The following values are all machine-learning estimates of the named functional's results, rather than calculations or measurements. Some random noise has been added.

In ML-hybrid DFT (HSE06), the binding energy (positive if they attract) (between neutral defects) associated with a complex of interstitial Zr and interstitial Cr (Zr$_{\mathrm{i}}$–Cr$_{\mathrm{i}}$) in zinc telluride (ZnTe) is 1.2 eV.
We consider As on Te's site next to interstitial Sc in ZnTe (F-43m), for which the ML-hybrid DFT (HSE06) pair binding energy for neutral pair from neutral constituents (isolated defects minus complex) is 2.7 eV.
At the ML-hybrid DFT (HSE06) level, the E$_b$ (neutral pair from neutral constituents, isolated defects minus complex) for the Se–Ni complex (Se$_{O}$–Ni$_{Y}$) in cubic Y$_2$O$_3$ (Ia$\bar{3}$) is 2.2 eV.
ML-hybrid DFT (HSE06) | the Na-Mo pair (Na_B–Mo_i) in zinc-blende BAs | E_bind (isolated defects minus complex) for neutral defects | 3.2 eV
For Si on As's site next to interstitial Cl in CuAu-I ordered InGaAs2 (P-4m2, an ordered alloy), the binding energy (positive if they attract) (between neutral defects) expected from ML-hybrid DFT (HSE06) is about 1.0 eV.
We consider P on N's site next to interstitial S in wurtzite AlN (P63mc), for which the ML-hybrid DFT (HSE06) E_b (neutral pair from neutral constituents, > 0 is attractive) is 0.5 eV.
